Approximate values: calculated results with some random noise added.

Question: For vanadium migration by the interstitial mechanism in Si2N2O (Cmc21, orthorhombic, charge +2, unpaired electrons: 3), what is the migration energy barrier along the [0 0 1] direction in approximate HSE06 hybrid DFT? Answer: 0.11 eV.
Question: For the selenium–vacancy pair moving on the arsenic sublattice in zincblende GaAs (2- charge state), what is the E_m (3D) in approximate HSE06 hybrid DFT? Answer: 3.13 eV.
Property: barrier to migration along the (1 0 0) plane; system: migration of the oxygen interstitial in orthorhombic YF3 (2- charge state); approximate r2SCAN meta-GGA value: 1.0 eV.
For a system consisting of migration of the germanium interstitial in α-quartz SiO2 (2+ charge state), the approximate r2SCAN meta-GGA migration energy barrier along the [0 0 1] direction is 0.01 eV.
